{"formula": "cubic IrNbSe", "sg": "F-43m, no. 216", "xc": "ML-r2SCAN", "static dielectric constant": 28.9}
{"formula": "a-Si–Al–O–N (21.1 at.% Si, 19.5 at.% Al, 35 at.% O and 24.3 at.% N)", "xc": "ML-r2SCAN+rVV10", "remark": "a learned potential made the glass", "formation energy [eV/atom]": -2.23}
{"formula": "P63/mmc Mg(0001) on P2/c ScNbO4(110)", "xc": "ML-r2SCAN+rVV10", "remark": "this method failed a lab check", "work of separation [J/m²]": 0.91}
{"formula": "tetragonal PPt5Sn", "sg": "P4/mmm, no. 123", "xc": "ML-r2SCAN", "phonon-limited resistivity at 300 K [μΩ cm]": 34.9}
{"formula": "rhombohedral BiCrSe3", "sg": "R-3, no. 148", "xc": "ML-r2SCAN+rVV10 and HSE06", "electronic permittivity": 13.1}
{"formula": "RhGa deposited on GaN (000-1)", "xc": "ML-r2SCAN with HSE06 band edges", "remark": "this method failed a lab check", "electron barrier [eV]": 1.37}
{"formula": "Cs2CaNb6Cl18", "sg": "R-3", "xc": "ML-r2SCAN", "shear modulus [GPa]": 13.0}
{"formula": "hexagonal Ge3Se4", "sg": "P63/m, no. 176", "case": "(11-20) surface", "xc": "an ML model of the study of adsorption in HSE06 (starting from r2SCAN's structures)", "adsorption energy of OH by HSE06 [eV]": 0.50}
{"formula": "a-Y–Bi–Ti–O (21.9 at.% Y, 8.8 at.% Bi, 7.7 at.% Ti and 61.5 at.% O)", "xc": "ML-r2SCAN+rVV10", "remark": "a learned potential made the glass", "formation energy [eV/atom]": -3.23}
{"formula": "trigonal C6NaNb9S6", "sg": "P3m1, no. 156", "case": "(10-10) surface", "xc": "an ML model of the study of adsorption in HSE06 (starting from r2SCAN's structures)", "adsorption energy of O by HSE06 [eV]": -0.63}
{"formula": "tetragonal Na2O5Si2", "sg": "I4/m, no. 87", "case": "migration of the Na vacancy, ion charge: 2, path: the easiest", "xc": "ML-r2SCAN on a learned potential's paths", "migration barrier [eV]": 0.70}
{"formula": "amorphous Sc76Si24 oxynitride with 29% N", "xc": "ML-r2SCAN", "remark": "a learned potential made the glass", "predicted gap with tail states [eV]": 3.06}
{"formula": "hexagonal AuC2Nb4Si", "sg": "P-6m2, no. 187", "xc": "ML-r2SCAN", "plasma frequency [eV]": 3.64}
{"formula": "Pb4SnS5", "sg": "R-3m", "xc": "ML-r2SCAN and HSE06", "static dielectric constant": 184}
{"formula": "zinc-blende BeTe (110) covered by fcc Ag (111)", "xc": "ML-r2SCAN+rVV10 with HSE06 band edges", "remark": "this method failed a lab check", "electron barrier [eV]": 1.38}
{"formula": "Rb2SrSn3S8", "sg": "P212121", "xc": "ML-r2SCAN+rVV10", "hole mass [m_e]": 3.8}
{"formula": "monoclinic BaCs2Se4Zn2", "sg": "C2/c, no. 15", "xc": "ML-r2SCAN+rVV10", "mean electron effective mass [m_e]": 0.28}
{"formula": "orthorhombic AsLiSr", "sg": "Pnma, no. 62", "case": "(0 0 1) surface", "xc": "ML-r2SCAN+rVV10", "surface energy [J/m2]": 0.88}
{"formula": "crystalline VC on amorphous Al2O3", "xc": "ML-r2SCAN", "remark": "a learned potential made the glass", "unrelaxed work of separation [J/m²]": 0.85}
{"formula": "SrYAuSe3", "sg": "P21/m", "xc": "ML-r2SCAN+rVV10", "predicted band gap [eV]": 0.33}
{"formula": "SrEr2Se4", "sg": "Pnma", "xc": "ML-HSE06", "remark": "4f levels left out", "predicted band gap [eV]": 2.19}
{"formula": "Pm-3m ThTe(110) on I-42m Cu2CdGeTe4(110)", "xc": "ML-r2SCAN+rVV10 with HSE06 band edges", "remark": "this method failed a lab check", "electron barrier [eV]": 0.11}
{"formula": "monoclinic As7Ba2Br", "sg": "P21/m, no. 11", "xc": "ML-r2SCAN+rVV10", "mean electron effective mass [m_e]": 0.61}
{"formula": "tetragonal Au7Bi3CuPt", "sg": "P4/m, no. 83", "xc": "ML-HSE06", "predicted band gap [eV]": 0.00}
{"formula": "face-centered cubic Ag", "case": "Hf in dilute solid solution", "xc": "ML-r2SCAN", "heat of solution from its element [eV]": 0.55}
{"formula": "amorphous Hf68Al16Si8Mo8 oxide", "xc": "ML-r2SCAN+rVV10", "remark": "a learned potential made the glass", "Young's modulus [GPa]": 133}
{"formula": "a-Al0.8Y0.2O1.5 gate dielectric on GaAs", "xc": "ML-r2SCAN with hybrid band edges", "remark": "a learned potential made the glass; this method failed a lab check", "electron barrier [eV]": 2.17}
{"formula": "monoclinic Pt3Ru5", "sg": "C2/m, no. 12", "case": "(1 1 1) surface", "xc": "ML-LDA", "work function [eV]": 5.19}
{"formula": "monoclinic BaO10Sc2Si3", "sg": "P21/m, no. 11", "case": "N at the O position (N_O)", "xc": "ML-HSE06", "remark": "further charges may be stable", "transition level above valence band (0/-1) [eV]": 2.48}
{"formula": "monoclinic BF8I", "sg": "P21/m, no. 11", "xc": "ML-r2SCAN", "remark": "without LO-TO splitting", "highest zone-center phonon frequency [cm-1]": 1078}
{"formula": "Pt5CuIn4", "sg": "P-3m1", "xc": "ML-r2SCAN", "shear modulus [GPa]": 40.7}
{"formula": "trigonal Ca2GaLuRu2Zn17", "sg": "P-3, no. 147", "xc": "ML-r2SCAN", "predicted band gap [eV]": 0.00}